All results below come from a machine-learned surrogate that estimates what the named method would give; none is a calculation or measurement. Some random noise has been added.

We consider the Nb_i defect at the interface between a-Si0.7Ge0.3O2 and Si(001) (remark: an idealized interface; a learned potential made the glass), for which the surrogate r2SCAN interface segregation energy is -3.7 eV.
Note that the surrogate r2SCAN best-site segregation energy (interface minus semiconductor interior) for the zinc-on-Si substitution at the Si(001) face beneath a layer of ScIn3 (remark: an idealized interface) is about -2.2 eV.
Here the interfacial segregation energy (energy at the preferred interface site, taking the semiconductor interior as zero) for an interstitial sulfur atom at the boundary between Si(001) and a film of a-HfO2 (remark: an idealized interface; a learned potential made the glass) is given by surrogate r2SCAN as -1.4 eV.
Going by surrogate r2SCAN, the relaxed work of separation (impurity left on the energetically preferred surface) for TiN(001) on Mo2C(111) with fluorine at a coverage of 0.44 ML between them (remark: not checked against measurements) should be about 1.2 J m⁻².
